ML-DFT-r2SCAN predicts that non-crystalline As₂₂Se₇₈ (at.%) (remark: a learned potential made the glass) has a static dielectric constant of 9.7.

ML-DFT-r2SCAN predicts that non-crystalline SiO₂–La₂O₃–P₂O₅ (86.4 mol% SiO₂, 7.4 mol% La₂O₃, 6.2 mol% P₂O₅) (remark: a learned potential made the glass) has a static dielectric constant of 5.74.

ML-DFT-r2SCAN predicts that amorphous Si40Na31B29 oxide (remark: a learned potential made the glass) has a static dielectric constant of 5.10.

ML-DFT-r2SCAN predicts that non-crystalline (TiO₂)₀.₆₆₇(Ta₂O₅)₀.₂₀₇(La₂O₃)₀.₁₂₇ (remark: a learned potential made the glass) has a static dielectric constant of 25.2.

ML-DFT-r2SCAN gives non-crystalline (ZrO₂)₀.₆₈₄(Ta₂O₅)₀.₁₉₁(La₂O₃)₀.₁₂₅ (remark: a learned potential made the glass) a static dielectric constant of 22.8.

ML-DFT-r2SCAN predicts that amorphous Nb57Ge43 oxide (remark: a learned potential made the glass) has a static dielectric constant of 12.7.

ML-DFT-r2SCAN gives non-crystalline (ZnO)₀.₅₆(TiO₂)₀.₂₉(SiO₂)₀.₁₅ (remark: a learned potential made the glass) a static dielectric constant of 15.1.

ML-DFT-r2SCAN gives non-crystalline Si₂₁S₇₉ (at.%) (remark: a learned potential made the glass) a static dielectric constant of 4.53.